Neural-network predictions for materials that may not exist

With ML-HSE06+SOC, we obtain for the GaAsP (P fraction 0.125)–InAlP (In fraction 0.375) heterointerface, (001) orientation, at the in-plane lattice constant of In0.125Ga0.875As (remark: this method failed a lab check) an electron barrier from the first layer into the second of 0.03 eV. Calculations on the In0.8125Ga0.1875As0.375P0.625–In0.1875Al0.25Ga0.5625Sb heterointerface, (001) orientation, at the in-plane lattice constant of GaSb with ML-HSE06+SOC (remark: this method failed a lab check) yield an electron barrier from the first layer into the second of 0.82 eV. Calculations on the InAlP (In fraction 0.875)–GaAsSb (Sb fraction 0.4375) heterointerface, (001) orientation, at the in-plane lattice constant of GaAs with ML-HSE06+SOC (remark: this method failed a lab check) yield an electron barrier from the first layer into the second of 0.13 eV. With ML-HSE06+SOC, we obtain for In0.1875Al0.625Ga0.1875Sb/In0.125Al0.875Sb on InP(001) (remark: this method failed a lab check) an electron barrier from the first layer into the second of -0.06 eV. Calculations on the In0.1875Ga0.8125As0.6875Sb0.3125–AlAsP (P fraction 0.375) heterointerface, (001) orientation, at the in-plane lattice constant of InP with ML-HSE06+SOC (remark: this method failed a lab check) yield an electron barrier from the first layer into the second of 0.18 eV. Calculations on the SiGe (Ge fraction 0.0625)–SiGe (Ge fraction 0.5) heterointerface, (110) orientation, at the in-plane lattice constant of Ge with ML-HSE06+SOC (remark: this method failed a lab check) yield an electron barrier from the first layer into the second of 0.29 eV. Calculations on the InGaAs (In fraction 0.8125)–GaAlAs (Ga fraction 0.75) heterointerface, (001) orientation, at the in-plane lattice constant of AlSb with ML-HSE06+SOC (remark: this method failed a lab check) yield an electron barrier from the first layer into the second of 0.38 eV. Calculations on the In0.5Al0.0625Ga0.4375As–In0.8125Ga0.1875As0.5P0.5 heterointerface, (001) orientation, at the in-plane lattice constant of InP with ML-HSE06+SOC (remark: this method failed a lab check) yield an electron barrier from the first layer into the second of 0.04 eV. With ML-HSE06+SOC, we obtain for Zn0.1875Cd0.8125Se/Cd0.625Zn0.375Se on InP(001) (remark: this method failed a lab check) an electron barrier from the first layer into the second of 0.13 eV. Calculations on the zinc sulfide–SiGe (Ge fraction 0.6875) heterointerface, (001) orientation, at the in-plane lattice constant of GaAs with ML-HSE06+SOC (remark: this method failed a lab check) yield an electron barrier from the first layer into the second of -0.09 eV. With ML-HSE06+SOC, we obtain for GaAs0.625Sb0.375/Al0.4375Ga0.5625As on InP(001) (remark: this method failed a lab check) an electron barrier from the first layer into the second of 0.28 eV. Calculations on the In0.0625Ga0.9375As0.0625Sb0.9375–indium phosphide heterointerface, (001) orientation, at the in-plane lattice constant of GaSb with ML-HSE06+SOC (remark: this method failed a lab check) yield an electron barrier from the first layer into the second of -0.30 eV. With ML-HSE06+SOC, we obtain for the SiGe (Ge fraction 0.46875)–ZnSTe (Te fraction 0.4375) heterointerface, (110) orientation, at the in-plane lattice constant of Ge (remark: this method failed a lab check) an electron barrier from the first layer into the second of 0.41 eV. With ML-HSE06+SOC, we obtain for the In0.125Ga0.875As0.125P0.875–InAlP (In fraction 0.1875) heterointerface, (110) orientation, at the in-plane lattice constant of GaAs0.8125P0.1875 (remark: this method failed a lab check) an electron barrier from the first layer into the second of -0.30 eV. Calculations on the Al0.75Ga0.25As0.5625Sb0.4375–InAsP (P fraction 0.5) heterointerface, (001) orientation, at the in-plane lattice constant of InP with ML-HSE06+SOC (remark: this method failed a lab check) yield an electron barrier from the first layer into the second of -0.90 eV. Calculations on the gallium antimonide–In0.5625Al0.0625Ga0.375As0.5Sb0.5 heterointerface, (001) orientation, at the in-plane lattice constant of InAs with ML-HSE06+SOC (remark: this method failed a lab check) yield an electron barrier from the first layer into the second of -0.50 eV. Calculations on the indium nitride–InAlN (In fraction 0.0625) heterointerface, (0001) orientation, at the in-plane lattice constant of Al0.8125Ga0.1875N with ML-HSE06+SOC (remark: this method failed a lab check) yield an electron barrier from the first layer into the second of 1.72 eV. With ML-HSE06+SOC, we obtain for the In0.0625Al0.8125Ga0.125As0.9375Sb0.0625–In0.6875Al0.3125As0.25P0.75 heterointerface, (001) orientation, at the in-plane lattice constant of GaAs (remark: this method failed a lab check) an electron barrier from the first layer into the second of -0.03 eV. With ML-HSE06+SOC, we obtain for the InGaAs (In fraction 0.3125)–SiGe (Ge fraction 0.5) heterointerface, (001) orientation, at the in-plane lattice constant of GaAs (remark: this method failed a lab check) an electron barrier from the first layer into the second of 0.08 eV. With ML-HSE06+SOC, we obtain for the InAsP (P fraction 0.5625)–ZnCdS (Zn fraction 0.5625) heterointerface, (001) orientation, at the in-plane lattice constant of InP (remark: this method failed a lab check) an electron barrier from the first layer into the second of 0.33 eV. Calculations on the ZnMgS (Zn fraction 0.125)–zinc selenide heterointerface, (110) orientation, at the in-plane lattice constant of InP with ML-HSE06+SOC (remark: this method failed a lab check) yield an electron barrier from the first layer into the second of -0.62 eV. Calculations on the In0.875Ga0.125P0.6875Sb0.3125–In0.5Ga0.5As0.75Sb0.25 heterointerface, (001) orientation, at the in-plane lattice constant of GaSb with ML-HSE06+SOC (remark: this method failed a lab check) yield an electron barrier from the first layer into the second of -0.23 eV. With ML-HSE06+SOC, we obtain for Al0.3125Ga0.6875As/GaP on GaAs(001) (remark: this method failed a lab check) an electron barrier from the first layer into the second of -0.22 eV. With ML-HSE06+SOC, we obtain for Al0.1875Ga0.8125As0.875P0.125/ZnS0.625Te0.375 on GaAs(110) (remark: this method failed a lab check) an electron barrier from the first layer into the second of -0.02 eV. Calculations on the AlAsSb (Sb fraction 0.5)–aluminum antimonide heterointerface, (001) orientation, at the in-plane lattice constant of InAs0.4375P0.5625 with ML-HSE06+SOC (remark: this method failed a lab check) yield an electron barrier from the first layer into the second of 0.13 eV. Calculations on the Hg0.5625Mg0.4375S0.75Te0.25–ZnSTe (Te fraction 0.8125) heterointerface, (001) orientation, at the in-plane lattice constant of InP with ML-HSE06+SOC (remark: this method failed a lab check) yield an electron barrier from the first layer into the second of 1.28 eV. Calculations on the zinc selenide–GeSn (Sn fraction 0.09375) heterointerface, (001) orientation, at the in-plane lattice constant of ZnSe with ML-HSE06+SOC (remark: this method failed a lab check) yield an electron barrier from the first layer into the second of -0.18 eV. With ML-HSE06+SOC, we obtain for the In0.1875Al0.125Ga0.6875As–In0.4375Al0.3125Ga0.25P heterointerface, (001) orientation, at the in-plane lattice constant of In0.125Ga0.875As (remark: this method failed a lab check) an electron barrier from the first layer into the second of 0.30 eV. With ML-HSE06+SOC, we obtain for Zn0.875Mg0.125S0.6875Se0.25Te0.0625/In0.25Al0.75As on InP(110) (remark: this method failed a lab check) an electron barrier from the first layer into the second of 0.50 eV. With ML-HSE06+SOC, we obtain for Cd0.8125Mg0.1875S0.9375Te0.0625/In0.375Ga0.625As on InP(001) (remark: this method failed a lab check) an electron barrier from the first layer into the second of -0.24 eV. Calculations on the InGaP (In fraction 0.375)–GaAsP (P fraction 0.4375) heterointerface, (001) orientation, at the in-plane lattice constant of GaAs with ML-HSE06+SOC (remark: this method failed a lab check) yield an electron barrier from the first layer into the second of 0.02 eV. Calculations on Hg0.375Cd0.625Te/Hg0.5Cd0.5Te on CdTe(001) with ML-HSE06+SOC (remark: this method failed a lab check) yield an electron barrier from the first layer into the second of -0.12 eV.